Machine-learning estimates, not calculations

crystal  system  theory  binding energy (positive if they attract) (between neutral defects) [eV]
4H-SiC  Cu–O complex (Cu_i–O_i)  ML-estimated HSE06  0.89